However they are worded, all statements below give machine-learned estimates of the named method's results, not calculations or measurements. Some random noise has been added.

The ML-estimated HSE06 result for the cluster binding energy (isolated neutral vacancy and dopants minus the neutral cluster) of a dopant-vacancy complex of composition Ga2Sn2V in Si is about 4.5 eV.
Within ML-estimated r2SCAN, the segregation energy (minimum dopant energy over interface sites minus its energy within the semiconductor) for In on the Ge sublattice at the interface of HfSi2 on Ge(110) (remark: an idealized interface) comes to -0.76 eV.
System: the nearest-neighbour configuration of one Cl atom in place of a host Si atom and Na on the Si sublattice in Si (Fd-3m) (remark: all defects neutral); functional: ML-estimated HSE06; pairwise binding energy: 3.59 eV.
Question: For a complex of one Au atom in place of a host Si atom and the H_Si substitutional defect at nearest-neighbour separation in SiGe (F-43m), what is the binding energy (energy released when two neutral defects form a neutral pair) in ML-estimated HSE06? Answer: about 0.9 eV.
The ML-estimated r2SCAN prediction for the best-site segregation energy (interface minus semiconductor interior) of one Pt atom in an interstitial position at the interface that SiGe(110) forms with Er2Pt (relaxed from COD 1524412) (remark: an idealized interface) is -2.26 eV.
Evaluating the binding energy (energy released when two neutral defects form a neutral pair) for a single Mo vacancy in bulk 2H-MoS2 after capturing one Fe atom in an interstitial position with ML-estimated HSE06 gives 4.29 eV.
ML-estimated r2SCAN predicts the segregation energy (best interface site versus semiconductor bulk, negative values favour pile-up) for the amorphous Al2Mg2O5/Si(001) heterointerface hosting F at an interstitial site (remark: an idealized interface; a learned potential made the glass) to be -2.8 eV.
ML-estimated r2SCAN+rVV10 | Cu(111)/TiN(001) (rock salt structure) with B at 3/4 monolayer coverage between film and substrate (remark: this method has passed no lab check, and failed one on pairs that react) | relaxed work of adhesion | 2.14 J/m2
System: the Na-on-Ge substitution in the first coordination shell of Mg substituting for Ge in SiGe, ordered as zinc blende (the real alloy is random) (remark: all defects neutral); functional: ML-estimated HSE06; defect-pair binding energy: 0.87 eV.
Entry for an extra C atom between lattice sites as a nearest neighbour of Ru occupying one Cd site in CdTe: ML-estimated HSE06 association energy (energy released on pairing, with all species neutral) = 3.8 eV.
The ML-estimated HSE06 value of the neutral-pair binding energy for Si containing a substitutional Pt atom and an interstitial Mn atom as nearest neighbours is 1.46 eV.
Estimated best-site segregation energy (interface minus semiconductor interior) for Ru at an interstitial site at an interface site in the PtSi/SiGe(110) stack (remark: an idealized interface) (ML-estimated r2SCAN): -1.4 eV.
The segregation energy per dopant atom for the Ta_i defect at the buried interface of W-covered Si(110) (remark: an idealized interface), according to ML-estimated r2SCAN, is -2.0 eV.
The pair stabilization energy (energy saved by combining two neutral defects into a neutral complex) for one Cr atom in an interstitial position adjacent to Be substituting for Si in SiGe, ordered as zinc blende (the real alloy is random), according to ML-estimated HSE06, is about 2.09 eV.
